Surrogate-model predictions

Calculations on a complex of palladium substituting for silicon and a F_i interstitial in 4H-SiC with estimated HSE06 yield a pair binding energy (Pd_Si(-1) + F_i(-1) → Pd_Si–F_i(-2)) of 0.01 eV.

Calculations on the 1NN complex of Te at a site normally held by Se with one Cd atom in place of a host W atom in 2H-WSe2 with estimated HSE06 yield a binding energy with the Fermi level at mid-gap of 0.14 eV.

With ML-estimated HSE06, we obtain for In substituting for Ga immediately neighbouring the Ni_i defect in β-Ga2O3 in C2/m a binding energy at E_F = the host's own trapped hole's level of -0.04 eV.

With ML-estimated HSE06, we obtain for the K_i defect adjacent to the Br-on-O substitution in B1 MgO a binding energy (positive if they attract) (Fermi level at mid-gap) of -0.25 eV.

Calculations on Ba on Hf's site next to Ge on Hf's site in Hf0.5Zr0.5O2 in hafnia's polar orthorhombic form, with Hf and Zr in alternate (001) planes with ML-predicted HSE06 yield a pair binding energy for a Fermi level at the host's own trapped hole's level of 0.95 eV.

With estimated HSE06, we obtain for the C_O-Cd_Sc pair in bixbyite Sc2O3 a binding energy (positive if they attract) (Fermi level at the conduction band's bottom) of -0.31 eV.

Calculations on In at a site normally held by Al immediately neighbouring an interstitial Mn atom in wurtzite AlN in P63mc with estimated HSE06 yield a binding energy of the pair in charge state +1 of 0.1 eV.

Calculations on a H atom at an interstitial site beside a Ti atom occupying a Hf site in baddeleyite-type HfO2 with estimated HSE06 yield a binding energy of the complex formed via Ti_Hf(-2) + H_i(-1) → Ti_Hf–H_i(-3) of -0.36 eV.

Calculations on Te on the N sublattice in the first coordination shell of the N interstitial in wurtzite GaN with ML-HSE06 yield an energy released by the reaction Te_N(+1) + N_i(0) → Te_N–N_i(+1) of -0.35 eV.

Calculations on the Ag_Al-V_O complex in corundum (Al2O3) with ML-HSE06 yield an equilibrium binding energy at the conduction band's bottom of 1.16 eV.

Calculations on Cu on Ga's site next to La on Ga's site in zinc-blende GaAs in F-43m with surrogate HSE06 yield a binding energy with pair and constituents neutral of 0.25 eV.

Calculations on Y on the Mo site beside substitutional Ta on the Mo sublattice in 2H-MoS2 in P63/mmc with ML-predicted HSE06 yield an energy gain upon Ta_Mo(-1) + Y_Mo(-2) → Ta_Mo–Y_Mo(-3) of -0.87 eV.

Calculations on the Cu_C-Ge_C complex in diamond with surrogate HSE06 yield a binding energy for Cu_C(+1) + Ge_C(0) → Cu_C–Ge_C(+1) of 1.85 eV.

With ML-estimated HSE06, we obtain for zirconium on the titanium site beside substitutional iron on the titanium sublattice in rutile TiO2 a reaction energy gain for Fe_Ti(-2) + Zr_Ti(0) → Fe_Ti–Zr_Ti(-2) of 0 eV.

Calculations on the As-on-Si substitution as a nearest neighbour of an extra Li atom between lattice sites in c-Si with estimated HSE06 yield an energy gain upon As_Si(+1) + Li_i(+1) → As_Si–Li_i(+2) of -0.47 eV.

With ML-estimated HSE06, we obtain for the K_i-O_i pair in bixbyite In2O3 in Ia-3 a binding energy (attraction positive) for K_i(+1) + O_i(+1) → K_i–O_i(+2) of -0.17 eV.